Compound  Space group  Theory  IR intensity of the most intense mode [km/mol]
LaPO$_4$  R$\bar{3}$c  ML-r²SCAN  2079
Ge2Bi2Po3Te2  P-3m1  ML-r2SCAN+rVV10 and r2SCAN  4785
SrCa$_3$Te$_4$O$_{12}$  Cm  ML-r²SCAN  1569
Ca2Zr3O8  C2/m  ML-r²SCAN  2817
Sb$_2$O$_2$(TeO$_4$)  P2$_1$2$_1$2  ML-r2SCAN+rVV10 and r2SCAN  1345
RbPF$_6$  R$\bar{3}$  ML-r²SCAN  1427
Cs$_2$AuI$_2$Br$_4$  I4/mmm  ML-r2SCAN+rVV10 and r2SCAN  194
Ho3MnGaTe7  P63  ML-r2SCAN and HSE06  660
Al2Si3Se3Cl4F8  Cmm2  ML-r2SCAN+rVV10 and HSE06  1401
CuInY4Se8  Cmcm  ML-r2SCAN+U and HSE06  995
BiMoO$_4$  Pnc2  ML-r2SCAN+U and HSE06  1927
Nb$_2$O$_5$  Cm  ML-r²SCAN  2063
Cu2MgTiO4  C2/c  ML-r²SCAN  1708
SrSi2O5  C2/c  ML-r²SCAN  1057
GeWO$_4$  I4$_1$md  ML-r2SCAN+U and HSE06  1758
KAl$_3$(TeO$_4$)$_2$(OH)$_6$  P$\bar{3}$  ML-r²SCAN  4641
SrPdF$_4$  I4/mcm  ML-r²SCAN  413
NiBAsO$_5$  P3$_1$21  ML-r²SCAN  1391
BaCuAs$_2$O$_7$  P2$_1$/c  ML-r2SCAN and HSE06  737
CuBiGeSe$_4$  I$\bar{4}$  ML-r2SCAN+rVV10 and r2SCAN  407
C$_{16}$H$_{18}$N$_2$O  P$\bar{1}$  ML-r²SCAN  1740
Ba$_2$SrTe$_3$  Immm  ML-r2SCAN+rVV10 and r2SCAN  241
BaInGeB$_3$O$_9$  P$\bar{1}$  ML-r²SCAN  2805
NaGaMo$_4$S$_8$  F$\bar{4}$3m  ML-r2SCAN and PBEsol+U  671